Machine-learning estimates, not calculations

1. monoclinic HfO2, single Mn interstitial paired with the V_Hf defect at nearest-neighbour distance: estimated HSE06 binding energy (Fermi level at the host's own trapped hole's level) 1.78 eV
2. bulk 2H-WSe2, C_Se-V_W pair: ML-HSE06 binding energy (positive if they attract) (C_Se(0) + v_W(-1) → C_Se–v_W(-1)) 0.97 eV
3. silicon, complex of cadmium substituting for silicon and palladium replacing a silicon atom: ML-HSE06 neutral-state association energy 1.76 eV
4. zinc-blende InP, one Sb atom in place of a host In atom as a nearest neighbour of an empty P lattice site: estimated HSE06 binding energy with the Fermi level at mid-gap 0.71 eV
5. rhombohedral LaAlO3 [R-3c], Zn in place of one Al atom next to a Zn_La substitution: ML-predicted HSE06 complex binding energy, Zn_Al(0) + Zn_La(0) → Zn_Al–Zn_La(0) 0.66 eV
6. bixbyite Y2O3, Mg on the Y site next to Si substituting for Y: ML-estimated HSE06 binding energy (positive if they attract) (Mg_Y(-1) + Si_Y(+1) → Mg_Y–Si_Y(0)) 0.6 eV
7. wurtzite ZnO, nearest-neighbor pair of interstitial H and substitutional Fe on the Zn sublattice: surrogate HSE06 binding energy (positive if they attract) (Fe_Zn(+1) + H_i(+1) → Fe_Zn–H_i(+2)) -0.5 eV
8. 3C-SiC [F-43m], Bi on Si's site next to a vacancy of C: surrogate HSE06 defect-pair binding energy for Bi_Si(+1) + v_C(0) → Bi_Si–v_C(+1) 2.09 eV
9. HfZrO4 [Pc], O vacancy beside Mn in place of one Hf atom, an ordered alloy: estimated HSE06 binding energy (positive if they attract) (Mn_Hf(+2) + v_O(+2) → Mn_Hf–v_O(+4)) 0.13 eV
10. α-quartz GeO2 [P3121], C on O's site next to I on O's site: surrogate HSE06 energy gain upon C_O(+2) + I_O(+1) → C_O–I_O(+3) 0.01 eV
11. β-Ga2O3, first-neighbour pair formed by K at an interstitial site and an extra F atom between lattice sites: ML-predicted HSE06 binding energy evaluated at the host's own trapped hole's level 0.05 eV
12. periclase (MgO), Co interstitial next to Ti substituting for Mg: estimated HSE06 charge-neutral pair binding energy 0.61 eV
13. cubic scandium(III) oxide, substitutional Ga impurity at the O site neighboring interstitial vanadium: ML-predicted HSE06 E<sub>bind</sub> (neutral pair from neutral constituents, isolated defects minus complex) 2.82 eV
14. zinc-blende ZnTe, N on Te's site next to Ti on Zn's site: surrogate HSE06 charge-neutral pair binding energy 1.51 eV
15. wurtzite GaN, Mo on Ga's site next to a vacancy of Ga: ML-HSE06 binding energy in the neutral charge state 3.75 eV
16. θ-Al2O3 [C2/m], Mo replacing an Al atom beside substitutional Ga on the Al sublattice: surrogate HSE06 binding energy of the +3 complex -0.13 eV
17. zinc-blende CdTe [F-43m], S_Te-V_Cd pair: ML-estimated HSE06 fixed-charge binding energy (q = -2) 0.14 eV
18. β-Si3N4, nearest-neighbour pair of the Na interstitial and substitutional Ge on the Si site: surrogate HSE06 complex binding energy for total charge -3 0.23 eV
19. alpha-quartz SiO2 [P3221], F at a site normally held by O and substitutional Cd on the Si site side by side: ML-estimated HSE06 binding energy with the Fermi level at mid-gap 4.02 eV
20. hexagonal La2O3 [P-3m1], F_i defect in the first coordination shell of Re occupying one La site: ML-predicted HSE06 binding energy of the pair in charge state +2 0.79 eV
21. zinc-blende GaAs, complex of substitutional Mg on the Ga site and C at an interstitial site at nearest-neighbour separation: estimated HSE06 binding energy of the pair in charge state -1 0.42 eV
22. crystalline InGaZnO4, with Ga and Zn ordered in rows, 1NN complex of Nb on the Zn sublattice with one F atom in place of a host O atom: ML-HSE06 binding energy (attraction positive) for F_O(+1) + Nb_Zn(+2) → F_O–Nb_Zn(+3) -0.7 eV
23. In0.5Ga0.5As, with In and Ga in alternate (001) planes (the real alloy is mostly random), B_In-V_In pair: surrogate HSE06 neutral complex dissociation energy 0.1 eV
24. 2H-MoS2, C_i-Cl_i pair: ML-HSE06 complex binding energy, C_i(0) + Cl_i(-1) → C_i–Cl_i(-1) 1.46 eV
25. HfSiO4 [I41/amd], Mo on Hf's site next to P on O's site: ML-estimated HSE06 fixed-charge binding energy (q = +7) -2.29 eV
26. 2H-AlN, Cl on N's site next to Sr on Al's site: ML-predicted HSE06 binding energy (positive if they attract) (Fermi level at the valence band's top) -0.15 eV
27. alpha-Ge, first-neighbour pair formed by interstitial N and the S_Ge substitutional defect: ML-estimated HSE06 binding energy for E_F pinned at the conduction band's bottom 1.22 eV
28. rutile SnO2 [P42/mnm], Al substituting for Sn paired with C replacing an O atom: surrogate HSE06 complex binding energy for total charge +5 3.79 eV
29. monoclinic ZrO2, S at a site normally held by O immediately neighbouring an interstitial Na atom: ML-estimated HSE06 binding energy (positive if they attract) (S_O(+2) + Na_i(+1) → S_O–Na_i(+3)) -0.13 eV